# Approximate values from a learned model for real and hypothetical materials

Crystal; Theory; Remark; Young's contact angle [°]
Au(001) deposited on Mo-ended Mo3Si(110); ML-r²SCAN+rVV10; this method failed a lab check; 0
Ta(110) on ZnO(10−10) (wurtzite structure); ML-r²SCAN+rVV10; this method failed a lab check; 92
Co(0001) on Zr-ended ZrB2(0001) (aluminium diboride structure); ML-r²SCAN+rVV10; this method failed a lab check; 31
Ag(001) deposited on Sc-ended ScB2(11−21); ML-r²SCAN+rVV10; this method failed a lab check; 63
Zn(0001) on C-ended Ti3AlC(001) (antiperovskite structure); ML-r²SCAN+rVV10; this method failed a lab check; 1
La(111) on Ti2N(110) (anti-rutile structure); ML-r²SCAN+rVV10; this method failed a lab check; 0
Ca(001) on N-ended TaN(11−21) (ε-TaN structure); ML-r²SCAN+rVV10; this method failed a lab check; 0
Rh(001) on Ti-ended Ti2SnC(0001) (211 MAX structure); ML-r²SCAN+rVV10; this method failed a lab check; 8
Hf(0001) on ThO2(110) (fluorite structure); ML-r²SCAN+rVV10; this method failed a lab check; 104
Ga(010) deposited on NaF(110); ML-r²SCAN+rVV10; this method failed a lab check; 127
W(110) deposited on SnO(001); ML-r²SCAN+rVV10; this method failed a lab check; 123
Ru(0001) deposited on MgB2(10−11); ML-r²SCAN+rVV10; this method failed a lab check; 78
Ir(111) deposited on AlN(10−10); ML-r²SCAN+rVV10; this method failed a lab check; 94
Rh(111) deposited on V2C(111); ML-r²SCAN+rVV10; this method failed a lab check; 44
Cu3Au(111) deposited on KTaO3(110); ML-r²SCAN+rVV10; this method failed a lab check; 123
In(101) deposited on Ti5Si3(10−10); ML-r²SCAN+rVV10; this method failed a lab check; 0